Q: What does ML-r2SCAN+rVV10 give for AgSbF6(100) deposited on InGaAs2(001) [zincblende (100)] (remark: this method failed a lab check)?
A: The work of separation is 0.7 J/m².